Formula & Symmetry & Theory & Elastic modulus c$_{66}$ [GPa] \\
\hline
CaNi$_{2}$Ir$_{3}$ & Cmcm & ML-DFT (r2SCAN) & 68 \\
Ba2TmNi2P4Ir2 & Imm2 & ML-DFT (r2SCAN) & 57 \\
CaMg$_{2}$Mn$_{4}$Fe$_{8}$B$_{12}$ & P$\bar{1}$ & ML-DFT (r2SCAN) & 114 \\
Ba2Sc4Os2SnGe & P4/nmm & ML-DFT (r2SCAN) & 49 \\
AgNiPd$_{2}$O$_{6}$ & Cmmm & ML-r2SCAN+U & 83 \\
BaIrCuGa$_{2}$ & P4/mmm & ML-DFT (r2SCAN) & 19 \\
La$_{4}$Ag$_{3}$Au & P4/mmm & ML-DFT (r2SCAN) & 21 \\
MnBi$_{2}$ & C2/m & ML-r2SCAN+rVV10 & 17 \\
Ca$_{3}$Ni$_{2}$Ge$_{3}$ & Cmcm & ML-DFT (r2SCAN) & 34 \\
CaY$_{26}$SnC$_{10}$Se$_{9}$N$_{3}$ & P4/mmm & ML-r2SCAN+rVV10 & 70 \\
Sc$_{4}$ZrPd$_{5}$ & P4/mmm & ML-DFT (r2SCAN) & 42 \\
AgSc3N & Imma, No. 74 & ML-DFT (r2SCAN) & 60 \\
NiMo2AsH2Pd17 & P1 & ML-DFT (r2SCAN) & 70 \\
Y3CoRh & P21/m & ML-DFT (r2SCAN) & 28 \\
C$_{6}$H$_{12}$N$_{2}$O$_{5}$S & P$\bar{1}$ & ML-DFT (r2SCAN) & 9 \\
PtZn8 & I4/mmm & ML-DFT (r2SCAN) & 32 \\
SrAu6As2 & P4/mmm & ML-DFT (r2SCAN) & 1 \\
Rb$_{2}$AgNbTe$_{4}$ & Fddd & ML-DFT (r2SCAN) & 7 \\
C$_{3}$H$_{5}$AgOZn$_{2}$ & P2$_{1}$/c & ML-r2SCAN+rVV10 & 12 \\
Na$_{2}$NiAlO$_{4}$ & P2/m & ML-r2SCAN+U & 102 \\
SrLa$_{2}$Sn$_{9}$ & P4/mmm & ML-DFT (r2SCAN) & 32 \\
Mn$_{9}$VIn$_{3}$Ag$_{3}$Se$_{16}$ & I$\bar{4}$2m & ML-DFT (r2SCAN) & 18 \\
Ca$_{2}$InN$_{2}$ & C2/m & ML-DFT (r2SCAN) & 43 \\
Y4Pt9Al24 & C2/m & ML-DFT (r2SCAN) & 81 \\